Estimates, from a fitted model

# ML-estimated compression modulus [gigapascals]; ML-estimated heat of formation [eV/atom]; ML-estimated atomic volume [Å³/atom]; ML-estimated total thermal conductivity [W/(m K)]; ML-estimated linear thermal expansion coefficient [10⁻⁶/K]
Zr0.98La0.02 | 90 -0.06 24 17.2 6.4
Mg4Zn9Te16B2 | 45.2 -0.57 28 2.06 8.3
Sr3Lu2Nb2Ru2O15 | 145 -2.85 12.7 1.54 8.9
CuSnI6 | 13.3 -0.39 39 0.67 25.4
KZnH3N2 [Pnma] | 28.5 -0.35 12.4 2.57 21.0
Yb2Sn2S7 [#227] | 66 -1.26 22 1.13 11.0
EuMg | 21.3 -0.15 34 19.0 22.9
K0.97Na0.03Fe2As2 | 39.8 -0.37 21 2.74 25.5
TlBF6 | 17.5 -2.47 13.7 1.77 24.8
Rb2PtBr6 | 13.9 -1.19 32 0.65 42.4
ScTlBr4 | 15.4 -1.62 33 0.60 25.2
Sb2Te2Se0.5S0.5 | 40.3 -0.17 30 0.73 17.4
Ni4As9.97Mo2.03 | 135 -0.29 15.9 8.2 11.2
LuAg2O4 | 140 -1.52 12.3 2.75 9.9
CaCoTi2O6 | 168 -2.97 10.8 2.36 11.2
Ta2C0.394N0.591 | 296 -0.83 13.4 32.1 6.5
FeRh3 | 231 -0.09 13.4 48.4 9.6
Ca5P3O12.025F0.99H0.01 | 95 -3.34 12.4 2.00 13.3
Co2O3 | 236 -1.27 9.0 17.2 8.1
NaLa(CN)4 | 27.2 -0.35 17.6 2.52 16.2
PdF [#225] | 95 -0.96 13.4 31.5 13.8
SrCa2N2 | 69 -0.89 19.0 3.49 13.9
Ba3MgCdF10 | 64 -3.76 15.3 1.48 17.0
Se22Re | 15.6 -0.02 27 1.43 29.5
Rh0.2Pd0.8S2 | 54 -0.34 18.5 15.1 6.4
EuCu2Si0.28Ge1.72 | 81 -0.48 17.6 26.2 15.8
BGe | 123 0.04 13.2 34.8 7.5
Al0.2Fe0.8O2H | 146 -1.67 8.6 5.8 10.6
Na3Al3SbP7O26 | 58 -2.62 11.9 2.37 11.1
TbGa6 | 70 -0.35 19.1 21.6 17.1
NiSi2.99B0.01P4 | 106 -0.34 17.3 9.8 6.2
SiNiO3 | 141 -2.38 10.1 7.1 10.0